an ML model of an optimally tuned hybrid with spin-orbit coupling gives ZrNF (space group P2$_{1}$/c) an estimated electronic band gap of 3.60 eV.

ML-DFT-PBEsol predicts that Sc3ZrC4 (space group Cmmm) has a room-temperature resistivity of 13.6 μΩ cm.